Estimated by a model fitted to DFT

estimated r2SCAN+rVV10 predicts that the AlB2 (0001)/NbFeSb (110) interface (remark: this method failed a lab check: work of separation) has a W_sep of 2.92 J m-2.

estimated r2SCAN+rVV10 gives the Sc3InN (110)/Fe (100) interface a W_sep of 2.77 J m-2.

estimated r2SCAN+rVV10 gives the Nb5B6 (010)/PbBr2 (100) interface (remark: this method failed a lab check: work of separation) a W_sep of 1.61 J m-2.

estimated r2SCAN+rVV10 predicts that the In2Si2O7 (010)/RbNdO2 (0001) interface has a W_sep of 0.86 J m-2.